Surrogate-model predictions

estimated HSE06 run on rhombohedral LaAlO3, Cl on O's site next to Sb on La's site finished: binding energy, neutral complex from neutral partners = 1.26 eV
estimated HSE06 run on 4H-SiC, B on Si's site next to Ca on C's site (remark: shallow levels aren't counted) finished: 0/-1 thermodynamic level (from VBM) = 1.73 eV